According to ML-r2SCAN, trigonal Tc4Hf3ScGe4 (P-3m1, trigonal) has an electrical resistivity at 300 K of 61 μΩ-cm.

According to ML-r2SCAN, orthorhombic AgRhSr2 (Cmme, orthorhombic) has an electrical resistivity at 300 K of 26.7 μΩ-cm.

At the ML-r2SCAN level, orthorhombic AgCoLa (Pmma, orthorhombic) shows an electrical resistivity at 300 K of 65 μΩ-cm.

According to ML-PBEsol+SOC, hexagonal GaPdHo (P-62m, hexagonal) has an electrical resistivity at 300 K of 49 μΩ-cm.

At the ML-PBEsol level, monoclinic HfBeRh2 (P2/c, monoclinic) shows an electrical resistivity at 300 K of 19.6 μΩ-cm.

At the ML-r2SCAN level, Er2Co2Al (Immm) shows an electrical resistivity at 300 K of 48 μΩ-cm.

According to ML-PBEsol+SOC, tetragonal Pd4Ti6Sr5S3 (P4/nmm, tetragonal) has an electrical resistivity at 300 K of 67 μΩ-cm.

According to ML-r2SCAN, tetragonal Cu6Ca2As5 (I4/mmm, tetragonal) has an electrical resistivity at 300 K of 48 μΩ-cm.